Machine-learning estimates, not calculations

wurtzite AlN, I_N-Sb_Al pair by surrogate HSE06 -> pair binding energy at total charge 0 1.53 eV